Every entry in this file is a machine-learned estimate of what the listed functional would return, not a calculated or measured result. Some random noise has been added.

In this work, the binding energy of the complex (neutral defects, positive = bound) for the manganese-antimony pair (Mnᵢ–Sb_Si) in zinc-blende SiGe (modeled as an ordered alloy) at the estimated HSE06 level is 0.2 eV.
The estimated HSE06 value of the interstitial trapping energy for the F interstitial bound to the PV cluster in diamond-cubic Ge (Fd-3m) (remark: all defects neutral) is about 1.48 eV.
The predicted pairing energy (neutral pair from neutral constituents, positive if bound) for Li on Ge's site next to interstitial Hf in diamond-cubic Ge (Fd-3m), using estimated HSE06, is 2.3 eV.
For a single Cl interstitial added to a vacancy decorated with three C on adjacent substitutional sites in Si (remark: all defects neutral), estimated HSE06 gives the interstitial trapping energy as about 4.69 eV.
